crystal; symmetry; case; functional; remark; result
RbF·2H2O; Pmc21; -; ML-r²SCAN+rVV10; -; average electron effective mass 0.52 m₀
In0.125Ga0.875As0.4375P0.5625/In0.4375Al0.5625As0.5P0.5, strained to InP (110); -; -; ML-HSE06+SOC; this method failed a lab check; ΔE_v (In0.125Ga0.875As0.4375P0.5625 relative to In0.4375Al0.5625As0.5P0.5) 0.39 eV
Sc-Zr-O-N glass (cation ratio Sc:Zr = 67:33, N/(N+O) = 0.1); -; -; ML-r²SCAN+rVV10; a learned potential made the glass; elastic modulus 142 GPa
PdCd2O4; P4322; Cd hopping between interstitial positions, ion charge: 2, path: the easiest; ML-r²SCAN on a learned potential's paths; -; barrier height for migration 0.13 eV
CaCd2AlN3; P63mc; -; ML-HSE06 hybrid DFT; -; estimated band gap 1.25 eV
Cd3Mg2TeS4; I-4m2; -; ML-r2SCAN meta-GGA; -; κ_L (avg., isotopically pure, 300 K, r2SCAN-BTE) 4.4 W/mK
cubic PbSe(100) with a cubic RuGe(100) overlayer; -; -; ML-r²SCAN+rVV10 with HSE06 band edges; -; ΔE_v (RuGe relative to PbSe) 0.08 eV
H8C3N3O; P63/mmc; -; ML-r2SCAN meta-GGA; -; ε_∞ (r2SCAN) 2.54
cubic SrTiO3(100) on a cubic RhSi(100) substrate; -; -; ML-r²SCAN+rVV10; this method failed a lab check; interface separation energy 1.47 J/m^2
Ca2PtSn2; C2/m; (001) surface; ML-r2SCAN meta-GGA; -; WF 3.59 eV
Ge–Te–Se glass (45 at.% Ge, 45 at.% Te and 10 at.% Se); -; -; ML-r²SCAN+D3; a learned potential made the glass; estimated bandgap without tail states 1.01 eV
Al2Lu6Sb8C(101) surface; I212121; -; ML-r2SCAN meta-GGA; -; γ_surf 0.72 J/m^2